1. Zr6ZnFe3Ag2 in Fmmm: ML-DFT-r2SCAN minimum unscreened plasma frequency 2.40 eV
2. CaTi4Nb2W in Cmme: ML-DFT-r2SCAN minimum unscreened plasma frequency 2.12 eV
3. rhombohedral Sc4PdInGa2 in R-3m: ML-DFT-r2SCAN minimum unscreened plasma frequency 3.35 eV
4. monoclinic La4Al13 in C2/m: ML-DFT-r2SCAN minimum unscreened plasma frequency 2.53 eV
5. tetragonal CaSc2ZrSb2 in I4mm: ML-DFT-r2SCAN minimum unscreened plasma frequency 1.40 eV
6. hexagonal Sc10P3Te3 in P-62m: ML-DFT-r2SCAN minimum unscreened plasma frequency 1.77 eV
7. PtCu5 in C2/m: ML-DFT-r2SCAN minimum unscreened plasma frequency 6.22 eV
8. orthorhombic V12Pt3Al in Pmmm: ML-DFT-r2SCAN minimum unscreened plasma frequency 1.85 eV
9. ZrNb3C2S2 in P3m1: ML-DFT-r2SCAN minimum unscreened plasma frequency 3.43 eV
10. orthorhombic ZrSc6BTe7 in Cmmm: ML-DFT-r2SCAN minimum unscreened plasma frequency 1.54 eV
11. tetragonal Er3Pu2As in P4/nmm: ML-r2SCAN+rVV10 minimum unscreened plasma frequency 0.80 eV
12. orthorhombic La3NiPt2 in Pnma: ML-DFT-r2SCAN minimum unscreened plasma frequency 1.84 eV
13. orthorhombic Mg8Au3P2 in Cmmm: ML-DFT-r2SCAN minimum unscreened plasma frequency 2.76 eV
14. tetragonal Sr4Y2Ir3Rh6 in P4mm: ML-r2SCAN+rVV10 minimum unscreened plasma frequency 1.80 eV
15. trigonal CaRhGaPd4 in P3: ML-DFT-r2SCAN minimum unscreened plasma frequency 2.79 eV
16. tetragonal HfTa2TiGa3 in P4/mmm: ML-DFT-r2SCAN minimum unscreened plasma frequency 2.59 eV